Surrogate-model predictions

Cu2O (Pn-3m), I on interstitial sites with charge -1, cuprite; surrogate HSE06; migration barrier 0.29 eV
Si (Fd-3m), -2 state of the Ga_Si–V_Si complex, diamond-cubic; ML-predicted HSE06; activation energy for migration 1.44 eV
SiC (F-43m), Sc migration by the vacancy mechanism, 3C, on Si's site, paired with a vacancy of Si, charge 0; ML-r2SCAN; migration barrier 5.35 eV
monoclinic ZrO2 (P21/c), nearest-neighbour configuration of the Co interstitial and Ti occupying one Zr site; ML-HSE06 (remark: shallow levels aren't counted); ε(+1/0) referenced to the valence band edge 3.42 eV
rutile SnO2 (P42/mnm), Se_O-Li_i complex; surrogate HSE06; binding energy (positive if they attract) (Fermi level at mid-gap) 0.17 eV
α-Al2O3, Mn occupying one Al site next to Ti at a site normally held by Al; surrogate HSE06; binding energy of the pair in charge state +1 0.25 eV
monoclinic HfO2, one Be atom in an interstitial position immediately neighbouring Si occupying one Hf site; ML-estimated HSE06 (remark: shallow levels aren't counted); +2/0 ionization level above the VBM 3.92 eV
wurtzite AlN (P63mc), extra, interstitial nitrogen atom beside arsenic at a nitrogen site; ML-HSE06 (remark: shallow levels aren't counted); E(+1/0) − E_VBM 2.39 eV